Surrogate-model predictions

Crystal & Functional & Remark & Work of separation [J/m²] \\
\hline
Ta(110) deposited on Ti-terminated Ti$_5$Si$_3$(10$\bar{1}$1) & surrogate r²SCAN+rVV10 & this method has passed no lab check, and failed one on pairs that react & 4.12 \\
LuMg(100)/MgSiN$_2$(100) stack & surrogate r²SCAN+rVV10 & this method failed a lab check: work of separation & 2.43 \\
Fd-3m Ge(111) on Pnnm InS(010) & surrogate r²SCAN+rVV10 & - & 1.36 \\
Mo$_3$Te$_4$(01$\bar{1}$2)/Mo$_5$Ge$_3$(110) stack & surrogate r²SCAN+rVV10 & - & 1.65 \\